Surrogate-model predictions (not simulated directly):

1. Cd5Pd6Pt9Se20 (P21, #4): ML-r²SCAN electronic permittivity by r2SCAN 17.3
2. ordered Sc0.25Al0.75N (Amm2, #38): ML-r²SCAN electronic permittivity 4.89
3. K4GeSe4 (P-43n, #218): ML-r²SCAN electronic permittivity 3.67
4. SrYAuSe3 (C2/m): ML-HSE06 electronic permittivity 7.20
5. ThPCl (R-3m, #166): ML-r²SCAN electronic permittivity by r2SCAN 6.81
6. Sr3Ce2ThAs6 (C2/m, #12): ML-r²SCAN electronic permittivity by r2SCAN 12.7
7. La2O2Te (I4/mmm, #139): ML-HSE06 electronic permittivity 5.90
8. CsAuSr2Cl6 (Pa-3, #205): ML-r²SCAN electronic permittivity by r2SCAN 2.73